Estimates, from a fitted model

# ML-estimated total thermal conductivity [W/(m K)]; ML-estimated volume per atom [Å³/atom]; ML-estimated melting point [K]; ML-estimated incompressibility [GPa]
GdNaO8W2 [C2/c] is 2.94 12.7 1488 109
Br0.2Cd0.3F1.8Pb0.621Sr0.079 is 0.56 16.7 961 54
Ti0.9Ga0.1 is 7.4 17.2 1649 106
Cl10Ir2Li4O is 0.96 20 597 23.3
cadmium beryllium selenide Cd0.97Be0.03Se is 4.27 28 1426 54
Al0.6B0.4N is 25.2 9.0 1931 232
Zn0.39Mn0.61S [F-43m] is 3.83 21 1598 63
manganese zinc fluoride MnZn3F8 is 3.11 12.0 1182 97
calcium magnesium fluoride Ca0.7Mg0.3F2 [Fm-3m] is 4.70 12.8 1458 82
EuCu1.75P1.9As0.1 is 7.3 17.2 1409 77
molybdenum bromide MoBr6 is 1.07 31 447 11.3
KBiSO is 1.10 23 1018 36.8
Nb2O2(S2O5)(SO3)2 is 2.90 14.6 686 20.0
Bi2Sn3Se6 is 0.63 28 936 43.2
barium manganese gallium selenide BaMn2Ga2Se7 is 0.84 26 1253 36.6
Al2Cr2GeSe3Te is 1.71 23 1288 39.3
Cd2Sn [Fm-3m] is 38.2 26 532 45.6
Ag3SiP7 is 1.60 19.0 1130 72
thallium cobalt fluoride TlCoF6 is 1.70 13.5 751 25.8
Y-Mg-Bi compound YMg2Bi2 is 3.63 29 1321 43.2
copper bismuth selenide Cu3BiSe4 is 4.34 23 928 61
B9Cs4O9 is 2.44 17.7 1138 30.6
Co3V2O7.4Te0.6 is 2.50 11.3 1509 131
Zn0.53Cd0.47S is 5.8 22 1613 68